Estimates, from a fitted model

# ML-estimated heat conductivity [W/(m K)]; ML-estimated Young modulus [gigapascals]; ML-estimated enthalpy of formation [eV/atom]
MgGeP2, 21.5 87 -0.41
Bi0.5Ce0.5SeCl, 0.69 49.9 -1.60
Ba0.35Sr0.65SnO3, 3.46 231 -2.60
TiSbRh, 14.3 155 -0.88
Cs0.5K0.5Br, 1.22 18.0 -2.07
KAg3S2, 0.470 37.3 -0.50
Ca0.8Ba0.2CuBi, 1.96 74 -0.53
SOCl2 (Pca21), 1.38 9.5 -0.59
B0.95Al0.05P, 153 327 -0.54
HfTe4.8Se0.2, 1.03 35.9 -0.50
AlIO, 4.02 45.5 -2.20
In0.1Al0.9As0.9P0.1, 10.9 100 -0.58
Yb2S3O12, 3.60 66 -2.30
CuCr1.38Sn0.62S4, 1.38 92 -0.71
Sm2Se4O15, 1.92 65 -1.61
KSeAuO (P4/nmm), 1.06 27.1 -0.78
Ba2BeO3, 1.86 98 -3.00
ordered BiI1.5Cl1.5, 0.495 19.9 -0.67
CaFe2As0.9P1.1, 4.09 110 -0.77
CsIn2Br5, 0.449 17.2 -1.25
Na3MgFeIr2S7, 1.91 67 -0.93
Li4CdP2 (R-3m), 3.14 66 -0.66
Sc1.99Co0.01S3, 3.53 98 -2.19
Sr4SiAs4, 1.31 63 -1.12
Ca3.6Dy0.4Bi3 (I-43d), 0.81 55 -0.97
LaCuP, 2.66 126 -1.08
K2CsCl3, 1.82 21.6 -2.28
Tb3PO7, 1.91 167 -3.62
TmPbLa5O10, 1.33 133 -3.41
Yb3AlO6 (Cmc21), 3.96 195 -3.69
Al1.5Ni0.5Zn11 (I-43m), 42.9 116 -0.12
Hf2Fe2O7, 5.3 235 -2.85